Q: What does ML-r²SCAN give for a (113)-oriented surface of Fe3 Sc1 (P4̄m2)?
A: The surface energy γ is 2.05 J/m2.

Q: What does ML-r²SCAN give for H in Ag at 550 K?
A: The free energy of grain boundary segregation is 0.00 eV.

Q: What does ML-HSE give for non-crystalline Al₁₉.₈Si₁₂.₉Sc₄.₄Ti₃.₂O₄₁.₈N₁₇.₉ (remark: a learned potential made the glass)?
A: The predicted bandgap with tail states is 3.57 eV.

Q: What does ML-r2SCAN, quasi-harmonic to first order give for Mg4VO5 (I4/m)?
A: The direction-averaged linear expansion coefficient αL(300 K) computed with the r2SCAN functional is 10.0 ppm/K.